Machine-learning estimates, not calculations

{"formula": "HfZrO4", "sg": "Pc", "case": "Zn replacing a Zr atom beside a B_Hf substitution, an ordered alloy", "xc": "estimated HSE06", "remark": "shallow levels aren't counted", "CBM-referenced depth of ε(+2/+1) [eV]": 5.23}
{"formula": "α-Al2O3", "sg": "R-3c", "case": "nearest-neighbor pair of a Cr_i interstitial and a Co atom at an interstitial site", "xc": "ML-estimated HSE06", "remark": "shallow levels aren't counted", "-1/-2 transition level relative to the CBM (downward) [eV]": 0.15}